fcc Co, isolated Ti solute atom; ML-r2SCAN; dissolution energy from the elemental solute -0.8 eV
bcc Zn, isolated S solute atom; ML-r2SCAN; dissolution energy from the elemental solute 0.7 eV